Task: estimate the ML-r²SCAN result for the (001) surface of TbTaO4 (C2/c) (from the bulk band edges) (remark: 4f levels left out).
Answer: VBM depth below vacuum 7.69 eV

Task: estimate the ML-HSE06 result for the (10-1) surface of Ca2SnGeTe4 (P2/m) (from the bulk band edges).
Answer: VBM depth below vacuum 4.44 eV

Q: What does ML-HSE06 give for the (011̄2) surface plane of CuRhO₂ (R3̄m) (from the bulk band edges)?
A: The VBM depth below vacuum is 5.61 eV.

Q: What does ML-HSE06 give for the (0001) surface of Al3In15Ga2O30 (R-3) (from the bulk band edges)?
A: The VBM depth below vacuum is 7.64 eV.

Task: estimate the ML-r²SCAN result for the (111) surface plane of half-Heusler ErPtSb (from the bulk band edges) (remark: 4f levels left out).
Answer: VBM depth below vacuum 4.01 eV

Q: What does ML-r²SCAN give for the (0001) surface plane of La₃SbO₆ (R3̄) (from the bulk band edges)?
A: The VBM depth below vacuum is 3.79 eV.

Task: estimate the ML-HSE06 result for the (101̄0) surface plane of ordered AgIn₀.₅Al₀.₅O₂ (P3̄m1) (from the bulk band edges).
Answer: VBM depth below vacuum 6.28 eV

Task: estimate the ML-HSE06 result for the (011) surface plane of C₁₂H₁₂HoNaO₁₂ (C222₁) (from the bulk band edges) (remark: 4f levels left out).
Answer: VBM depth below vacuum 7.01 eV

Task: estimate the ML-HSE06 result for the (010) surface of NaOH·4H2O (P21/c) (from the bulk band edges).
Answer: VBM depth below vacuum 6.97 eV

Q: What does ML-HSE06 give for the (102) surface plane of ordered Mg₀.₅Cd₀.₅O (I4̄2d) (from the bulk band edges)?
A: The VBM depth below vacuum is 6.67 eV.

Task: estimate the ML-HSE06 result for the (221) surface of Na2InF5 (Cmcm) (from the bulk band edges).
Answer: VBM depth below vacuum 9.86 eV

Q: What does ML-HSE06 give for the (100) surface plane of SrYO(BO₃) (Pnma) (from the bulk band edges)?
A: The VBM depth below vacuum is 6.32 eV.